Task: estimate the ML-r2SCAN+rVV10 result for hexagonal Ti2InN (0001) grown on hexagonal PtSb (10-10) (remark: this method failed a lab check).
Answer: work of separation W_sep 3.26 J m-2